Compound; Space group; Method; Remark; Highest-frequency Γ mode without LO–TO splitting [cm-1]
CaCu4S3; Cmcm, #63; ML-DFT (r2SCAN); without LO-TO splitting; 329
CuMgO2; Cmme, #67; ML-DFT (r2SCAN); without LO-TO splitting; 579
Tl2Te2O5; P21/c, #14; ML-DFT (r2SCAN); without LO-TO splitting; 697
AgVSnSe4; Imma, #74; ML-DFT (r2SCAN); without LO-TO splitting; 261
MgZrN2; R-3m, #166; ML-DFT (r2SCAN); without LO-TO splitting; 643
CaSc2ZrO6; R3; ML-DFT (r2SCAN); without LO-TO splitting; 667
Cr2W2O9; P-4m2, #115; ML-DFT (r2SCAN); without LO-TO splitting; 917
V2TiPt4Sb4; I-42m, #121; ML-DFT (r2SCAN); without LO-TO splitting; 281